Machine-learning estimates, not calculations

tantalum(100) (Im3̄m) grown on Ba₃In₂O₆(001) (I4/mmm) by ML-r²SCAN+rVV10 (remark: this method failed a lab check: work of separation) -> work of separation 2.3 J m-2
Cu(001) on KMgF3(110) (cubic perovskite structure) by ML-r²SCAN+rVV10 (remark: this method failed a lab check: a work of adhesion's change between two substrates) -> work of separation 0.5 J m-2
ruthenium aluminide (111) (Pm3̄m) grown on gold(111) (Fm3̄m) by ML-r²SCAN+rVV10 -> work of separation 3.3 J m-2
gold(111) (Fm3̄m) grown on TiIr₃(100) (Pm3̄m) by ML-r²SCAN+rVV10 -> work of separation 4.1 J m-2
cadmium sulfide (112̄0) (P6₃mc) grown on lead sulfide (111) (Fm3̄m) by ML-r²SCAN+rVV10 -> work of separation 0.4 J m-2
CaAgP(0001) (P6̄2m) grown on cadmium sulfide (101̄0) (P6₃mc) by ML-r²SCAN+rVV10 -> work of separation 1 J m-2
I4/mmm Hf3Te2(001) on Cmcm HfSi2(010) by ML-r²SCAN+rVV10 -> work of separation 1.7 J m-2
interface between CuPd(110) and beryllium oxide (101̄0) by ML-r²SCAN+rVV10 (remark: this method failed a lab check: a work of adhesion's change between two substrates) -> work of separation 0.9 J m-2
Cu₂SnTe₃(101) (Imm2) grown on samarium(0001) (P6₃/mmc) by ML-r²SCAN+rVV10 -> work of separation 1.9 J m-2
PaAs₂(001) (P4/nmm) grown on ZrRh₃(110) (Pm3̄m) by ML-r²SCAN+rVV10 -> work of separation 3.8 J m-2
Ta₃B₂(110) (P4/mbm) grown on BaMg₂As₂(101̄1) (P3̄m1) by ML-r²SCAN+rVV10 (remark: this method failed a lab check: work of separation) -> work of separation 1.8 J m-2
interface between titanium aluminide (101) and N-terminated tungsten carbide-structured tantalum nitride (0001) by ML-r²SCAN+rVV10 (remark: this method has passed no lab check, and failed one on pairs that react) -> work of separation 5.6 J m-2
R-3m Ti8C5(0001) on Fm-3m LaMg3(111) by ML-r²SCAN+rVV10 -> work of separation 2.7 J m-2
RbHoO₂(0001) (R3̄m) grown on cesium dichloroiodide (112̄0) (R3̄m) by ML-r²SCAN+rVV10 -> work of separation 0.3 J m-2
interface between copper(111) and lithium fluoride (001) by ML-r²SCAN+rVV10 (remark: this method failed a lab check: a work of adhesion's change between two substrates) -> work of separation 0.4 J m-2
SrPd₅(112̄1) (P6/mmm) grown on beryllium fluoride (101̄0) (P3₁21) by ML-r²SCAN+rVV10 (remark: this method failed a lab check: work of separation) -> work of separation 0.8 J m-2
V₃Sn(110) (Pm3̄n) grown on indium bismuthide (001) (P4/nmm) by ML-r²SCAN+rVV10 -> work of separation 2.9 J m-2
lanthanum antimonide (100) (Fm3̄m) grown on LaRu₂(111) (Fd3̄m) by ML-r²SCAN+rVV10 -> work of separation 1.5 J m-2
zinc tin phosphide (100) (I4̄2d) grown on ceria(110) (Fm3̄m) by ML-r²SCAN+rVV10 -> work of separation 0.7 J m-2
interface between lanthanum(001) and C49-structured titanium disilicide (001) by ML-r²SCAN+rVV10 (remark: this method has passed no lab check, and failed one on pairs that react) -> work of separation 2.4 J m-2
zinc gallate (100) (Fd3̄m) grown on strontium pyroniobate (010) (Cmc2₁) by ML-r²SCAN+rVV10 -> work of separation 0.9 J m-2
CuAu₃(110) (Pm3̄m) grown on Pt₃Si(101̄) (C2/m) by ML-r²SCAN+rVV10 -> work of separation 2.9 J m-2
TmIn₃(110) (Pm3̄m) grown on thallium chloride (110) (Pm3̄m) by ML-r²SCAN+rVV10 (remark: this method failed a lab check: work of separation) -> work of separation 1 J m-2
I4/mmm OsAl2(001) on Cmcm CaSO4(010) by ML-r²SCAN+rVV10 -> work of separation 0.9 J m-2